According to ML-DFT-r2SCAN, a neutral barium vacancy (VBa) in barium aluminum tantalate (Fm-3m) (Ba-rich chemical potentials) has a defect formation energy of 9.80 eV.
According to ML-DFT-r2SCAN, a neutral oxygen vacancy (VO) in Sc₂SnO₂ (I4/mmm) (O-rich chemical potentials) has a defect formation energy of 5.88 eV.
At the ML-r2SCAN+rVV10 level, a neutral tellurium vacancy (VTe) in K₂Ge₂Te₃ (Pnma) (Te-rich chemical potentials) shows a defect formation energy of 1.79 eV.
At the ML-r2SCAN+rVV10 level, a neutral sulfur vacancy (VS) in Tm₂AlAgS₅ (I-42d) (S-rich chemical potentials) shows a defect formation energy of 2.78 eV.
According to ML-r2SCAN+rVV10, a neutral rubidium vacancy (VRb) in RbMn₂Se₄ (P2/m) (Rb-rich chemical potentials) has a defect formation energy of 2.90 eV.
At the ML-DFT-r2SCAN level, a neutral Se vacancy in Cu2CaSnSe4 (Pmn21) (Se-rich) shows a defect formation energy of 1.71 eV.
At the ML-DFT-r2SCAN level, a neutral oxygen vacancy (VO) in Ni₂MnO₃ (P-3m1) (O-rich chemical potentials) shows a defect formation energy of 4.17 eV.
At the ML-DFT-r2SCAN level, a neutral sulfur vacancy (VS) in CaTeS₃ (Pnma) (S-rich chemical potentials) shows a defect formation energy of 0.92 eV.